Estimates for ideal, clean interfaces

1. AuSn4(110) with a Mo3Si(110) overlayer: ML-r2SCAN+rVV10 W_sep 3.5 J/m²
2. ZnAs2(100) with a Ta2C(0001) overlayer: ML-r2SCAN+rVV10 (remark: this method failed a lab check: work of separation) W_sep 2.2 J/m²
3. CaCd2As2(0001) with a NiSb2(010) overlayer: ML-r2SCAN+rVV10 (remark: this method failed a lab check: work of separation) W_sep 0.7 J/m²
4. RbO(011) with a GaSb(110) overlayer: ML-r2SCAN+rVV10 W_sep 0.3 J/m²